Read every value below as a machine-learned estimate of what the stated method would give, not as a calculation or measurement. Some random noise has been added.

The ML-predicted HSE06 neutral binding energy (referenced to the two isolated neutral defects, positive if pairing is favoured) for one Au atom in place of a host Ge atom next to one Sn atom in place of a host Ge atom in SiGe (F-43m) is about 0.05 eV.
The ML-predicted HSE06 number for the pairing energy (isolated neutral defects minus neutral pair, positive if bound) of the vanadium interstitial in the first coordination shell of the Ru_Ge substitutional defect in germanium is about 1.88 eV.
At the ML-predicted HSE06 level, the binding energy (separated minus paired, all defects neutral) for a defect pair in SiGe, ordered as zinc blende (the real alloy is random) with one Pt atom in place of a host Si atom next to the Ag_Si substitutional defect is 0.52 eV.
ML-predicted HSE06 puts the pair binding energy (energy of the isolated neutral defects minus that of the neutral pair) for a vacancy left by a missing Ge atom and substitutional Ta on the Ge site side by side in SiGe, ordered as zinc blende (the real alloy is random) at 2.81 eV.
Within ML-predicted HSE06, the defect-pair binding energy (all species neutral, positive for attraction) for W at a site normally held by Si as a nearest neighbour of the Cu-on-Ge substitution in SiGe (F-43m) comes to 1.0 eV.
What does ML-predicted HSE06 give for the overall cluster binding energy (all species neutral, positive when more stable than the fully separated parts) of the As2Be2V complex in Si? 6.42 eV.
With ML-predicted HSE06, the defect-pair binding energy (all species neutral, positive for attraction) for SiGe, ordered as zinc blende (the real alloy is random) containing the Al_i defect and one C atom in an interstitial position as nearest neighbours is about 2.04 eV.
Applied to substitutional Sr on the Ge site and F on the Ge sublattice side by side in SiGe (F-43m), ML-predicted HSE06 gives the neutral-pair binding energy as 3.1 eV.
ML-predicted HSE06 | Nb on a host lattice site and the Mn-on-Si substitution on neighbouring sites in Si (Fd-3m) (remark: all defects neutral) | defect-defect binding energy | 2.43 eV
We report the ML-predicted HSE06 binding energy (drop in energy from two distant neutral defects to one neutral pair) for the S interstitial and Ag at an interstitial site side by side in germanium as 1.06 eV.
ML-predicted HSE06 binding energy (neutral pair relative to its separate neutral parts, positive if bound) for a defect pair in SiGe (F-43m) with substitutional Ca on the Si site next to Cr substituting for Ge: about 1.88 eV.
Here the neutral-pair binding energy (positive when the pair is more stable than its separate neutral parts) for As at a site normally held by Ge paired with a single Cr interstitial at nearest-neighbour distance in SiGe, ordered as zinc blende (the real alloy is random) is given by ML-predicted HSE06 as 0.4 eV.
The pair stabilization energy (energy saved by combining two neutral defects into a neutral complex) obtained with ML-predicted HSE06 for N on the Si sublattice adjacent to the Ge vacancy in SiGe is 0.9 eV.
For the defect in Si made by adding Al at an interstitial site to a monovacancy with four P substituted in its first shell, ML-predicted HSE06 gives the capture energy (drop in energy on adding one neutral interstitial to the neutral cluster) as 4.3 eV.
